| formula | space group | theory | modulus of elasticity in tension [GPa] |
|---|---|---|---|
| monoclinic TaNa5O5 | C2/c | ML-r²SCAN | 78 |